Estimated by a model fitted to DFT

* SiC, S_i(-2), 3C: ML-r2SCAN kinetic barrier to long-range diffusion 1.81 eV